Estimates for ideal, clean interfaces

YPt$_{2}$(110) on RbAgO(110) was studied in estimated r²SCAN+rVV10 (remark: this method failed a lab check: work of separation), where its work of separation equals 0.99 J/m².